Calculated results with some random noise added

| Formula | Space group | Case | Method | Remark | Binding energy associated with N_O(+4) + F_i(-1) → N_O–F_i(+3) [eV] |
|---|---|---|---|---|---|
| monoclinic HfO2 | P21/c | complex of N in place of one O atom and a F atom at an interstitial site | approximate HSE06 | N_O–F_i(+3) can rearrange into a lower defect; the host may rearrange around N_O–F_i(+3); N_O–F_i can rearrange into a lower defect; F_i can rearrange into a lower defect | 2.29 |